Ba3Te4I2 in C2/c (for T = 300 K) was studied in ML-r²SCAN+rVV10, where its lattice thermal conductivity (c) equals 0.6 W/(m K).
ZrGa5 in I4/mcm was studied in ML-DFT (r2SCAN), where its longitudinal sound speed equals 4.5 km/s.
P63mc GaN(10-10) on P63/mmc MgMoN2(0001) was studied in ML-r²SCAN+rVV10, where its shortest distance across equals 2.0 Å.
Within ML-r²SCAN+U, InVO3 in R-3 is found to have a magnetisation of 0.01 T.